Approximate values from a learned model for possibly hypothetical materials (not calculations).

Crystal, Symmetry, Method, Static εr
ordered Sr2ZnMo0.5W0.5N4, P-1, ML-r²SCAN, 14.8